Values estimated by a neural network for real and hypothetical materials (not simulated directly).

compound & symmetry & functional & lowest-energy plasmon [eV] \\
\hline
YRu4P12 & Im-3 & ML-r2SCAN meta-GGA & 21.2 \\